Surrogate-model predictions for known or invented materials (not calculations):

ML-r2SCAN+rVV10 with HSE06 band edges gives a Pca2$_{1}$ HfO$_{2}$(100)/Fm$\bar{3}$m BaO(100) junction a valence offset (film less substrate) of -1.61 eV.
ML-r2SCAN+rVV10 with HSE06 band edges predicts that a Fm$\bar{3}$m BaSe(100)/Fm$\bar{3}$m LiI(111) junction has a valence offset (film less substrate) of 0.64 eV.